CaBi2 on AlGaAs2(001)
functional: ML-r2SCAN with HSE06 band edges
remark: this method failed a lab check
n-type SBH: 0.84 eV

AlGaN₂(000-1) with a Mo₃Ga overlayer
functional: ML-r2SCAN with HSE06 band edges
remark: this method failed a lab check
n-type SBH: 1.92 eV

c-BN(001) with a MgEr overlayer
functional: ML-r2SCAN with HSE06 band edges
remark: this method failed a lab check; 4f levels left out
n-type SBH: 3.27 eV

BeTe(001) with an Au₃Cu overlayer
functional: ML-r2SCAN with HSE06 band edges
remark: this method failed a lab check
n-type SBH: 1.88 eV